Estimated by a model fitted to DFT

IrO2(110) [P42/mnm] on a CaBr2(110) [Pnnm] substrate / ML-r2SCAN+rVV10 (remark: this method failed a lab check: work of separation) / work of separation W_sep 1 J/m2